At the ML-r2SCAN meta-GGA level, tetragonal Ni2RhGa (P4/mmm) shows a Re(ε) at 633 nm of -3.6.
At the ML-r2SCAN meta-GGA level, orthorhombic Ga2Si2Ni11Mo3 (Pnma) shows a Re(ε) at 633 nm of -3.3.